ML estimates (not simulated directly).

Sc<sub>2</sub>Si<sub>4</sub>O<sub>11</sub> in P-1 by ML-HSE → predicted E<sub>gap</sub> 6.51 eV